Estimates for ideal, clean interfaces

| compound | theory | remark | work of separation [J/m²] |
|---|---|---|---|
| As$_2$Te$_3$(001)/RbHoS$_2$(0001) interface | estimated r2SCAN+rVV10 | - | 0.29 |
| Ta$_2$N(11-2-1)/CaBr$_2$(100) interface | estimated r2SCAN+rVV10 | this method failed a lab check: work of separation | 0.6 |
| I-42d CuGaSe2(110) on I41/a SrAu2O4(110) | estimated r2SCAN+rVV10 | - | 1.36 |
| Pd(111)/monoclinic MoO$_2$(100) interface | estimated r2SCAN+rVV10 | - | 2.06 |
| Fe$_4$N(110)/Hf$_3$Ge$_2$(100) interface | estimated r2SCAN+rVV10 | - | 3.97 |
| Pd(001) deposited on BeAl$_2$O$_4$(101) | estimated r2SCAN+rVV10 | this method failed a lab check: a work of adhesion's change between two substrates | 1.52 |
| Tm(10-10)/RuAl(100) interface | estimated r2SCAN+rVV10 | - | 4.93 |
| tetragonal BaTiO$_3$(110)/cubic PbTiO$_3$(110) interface | estimated r2SCAN+rVV10 | - | 2.83 |
| Hf(0001) on MgO(001) (rock salt structure) | estimated r2SCAN+rVV10 | this method failed a lab check: a work of adhesion's change between two substrates | 1.18 |
| V$_2$AlC(10-10)/CoSn$_2$(101) interface | estimated r2SCAN+rVV10 | - | 1.76 |
| InS(101)/cubic CdS(110) interface | estimated r2SCAN+rVV10 | - | 0.52 |
| Fm-3m HfN(100) on Cmcm YSi(010) | estimated r2SCAN+rVV10 | - | 1.34 |
| Ti(10-11)/Ti$_3$Ge(101) interface | estimated r2SCAN+rVV10 | - | 3.97 |
| Ru(0001)/KZnF$_3$(110) interface | estimated r2SCAN+rVV10 | this method failed a lab check: work of separation | 0.85 |
| Ru$_4$Si$_3$(001)/Sr$_2$Sn(100) interface | estimated r2SCAN+rVV10 | this method failed a lab check: work of separation | 1.76 |
| P63/mmc Mo2GaC(0001) on P63/mmc Mg(0001) | estimated r2SCAN+rVV10 | - | 3.53 |
| Mg(0001)/ZnTe(111)B interface | estimated r2SCAN+rVV10 | this method failed a lab check: work of separation | 0.62 |
| ScPt$_3$(100)/ScNiSb(100) interface | estimated r2SCAN+rVV10 | this method failed a lab check: work of separation | 3.37 |
| AlB$_2$(0001)/Sr$_3$BiN(100) interface | estimated r2SCAN+rVV10 | this method failed a lab check: work of separation | 1.45 |
| InF$_3$(01-12)/RbTbSe$_2$(10-14) interface | estimated r2SCAN+rVV10 | - | 0.71 |
| I4/mcm Fe2B(001) on Fm-3m TaC(100) | estimated r2SCAN+rVV10 | - | 3.62 |
| BaAg$_5$(11-21)/Ta$_2$O$_5$(100) interface | estimated r2SCAN+rVV10 | this method failed a lab check: work of separation | 0.98 |
| Ce(111) deposited on Al-terminated Ti$_3$AlC$_2$(0001) | estimated r2SCAN+rVV10 | this method has passed no lab check, and failed one on pairs that react | 2.69 |
| MnPd(001)/Ba$_2$SnO$_4$(001) interface | estimated r2SCAN+rVV10 | this method failed a lab check: work of separation | 1.19 |
| Ti$_4$O$_5$(100)/hexagonal Co(10-10) interface | estimated r2SCAN+rVV10 | - | 3.65 |
| Re(0001) deposited on Nb$_2$C(01−11) | estimated r2SCAN+rVV10 | this method has passed no lab check, and failed one on pairs that react | 4.49 |
| Fm-3m YB12(111) on P63/mmc LiO(0001) | estimated r2SCAN+rVV10 | this method failed a lab check: work of separation | 1.11 |
| P63/mmc Zr(10-10) on Fd-3m ScNi2(111) | estimated r2SCAN+rVV10 | - | 4.16 |
| Li$_2$Se(111)/MgSiN$_2$(010) interface | estimated r2SCAN+rVV10 | - | 1.01 |
| Pd$_7$Se$_4$(010)/Ag$_2$BaSnS$_4$(010) interface | estimated r2SCAN+rVV10 | this method failed a lab check: work of separation | 1.02 |
| Zr$_9$S$_2$(101)/tetragonal MoO$_2$(100) interface | estimated r2SCAN+rVV10 | - | 3.41 |
| CoB(210)/Pt(100) interface | estimated r2SCAN+rVV10 | - | 4.51 |